# Learned estimates of DFT results for materials that may not exist

With ML-r²SCAN, we obtain for Ba2Au2GeSi (P-6m2) a plasma frequency of 3.60 eV.
With ML-r²SCAN, we obtain for AuVB2 (Pmc21, no. 26) a plasma frequency of 3.00 eV.
With ML-r²SCAN, we obtain for Ga3CoLa2 (Fmmm, no. 69) a plasma frequency of 1.99 eV.
With ML-r²SCAN, we obtain for Sc15Mg17Ba4 (Cm, no. 8) a plasma frequency of 1.49 eV.
With ML-r²SCAN, from the Fermi surface, we obtain for SeMgIn3 (I-4m2, no. 119) a mean plasma frequency of 4.85 eV.
With ML-r²SCAN+rVV10, we obtain for FeLaP (P4/nmm, no. 129) a plasma frequency of 1.62 eV.
Calculations on Nb2CsO6 (P-62m, no. 189) with ML-r²SCAN+U yield a plasma frequency of 1.01 eV.
With ML-r²SCAN, we obtain for FeCo3Ni4 (P4/mmm) a plasma frequency of 6.67 eV.
Calculations on F2YAg (P4mm) with ML-r²SCAN yield a plasma frequency of 2.87 eV.
Calculations on HfTi5Ni4 (P4/mmm) with ML-r²SCAN yield a plasma frequency of 3.58 eV.
Calculations on PtIr3Ni18Mg5 (Imm2, no. 44) with ML-r²SCAN yield a plasma frequency of 3.04 eV.
Calculations on Rh3NbTa2 (P4/mmm, no. 123) with ML-r²SCAN yield a plasma frequency of 6.90 eV.
With ML-r²SCAN, we obtain for In3PtY3Si2 (P-62m, no. 189) a plasma frequency of 3.26 eV.
With ML-r²SCAN, we obtain for Cs3LaTi2As6Rh8 (P-1, no. 2) a plasma frequency of 2.05 eV.
With ML-r²SCAN, we obtain for ordered ScGa0.75In0.25 (R3, no. 146) a plasma frequency of 2.29 eV.
With ML-r²SCAN, we obtain for SnPdAgSe4 (Imma, no. 74) a plasma frequency of 2.35 eV.
Calculations on InRh5Mg6 (Immm, no. 71) with ML-r²SCAN yield a plasma frequency of 4.34 eV.
Calculations on Mg14Tm2Ba3 (P-31m, no. 162) with ML-r²SCAN yield a plasma frequency of 2.81 eV.
Calculations on ZnTa11Sr (C2/m, no. 12) with ML-r²SCAN yield a plasma frequency of 3.18 eV.
Calculations on Cr2Sc5C7 (Cmmm, no. 65) with ML-r²SCAN, from the Fermi surface yield a mean plasma frequency of 2.01 eV.
With ML-r²SCAN, we obtain for Cr3TiGe2C2 (P3m1, no. 156) a plasma frequency of 2.92 eV.
With ML-r²SCAN, we obtain for BePt6Ge (Immm, no. 71) a plasma frequency of 4.12 eV.
With ML-r²SCAN, we obtain for GaRu3La2 (P63/mmc, no. 194) a plasma frequency of 3.26 eV.
Calculations on NdPu3Mg3AlSn4 (Cm) with ML-r²SCAN yield a plasma frequency of 1.31 eV.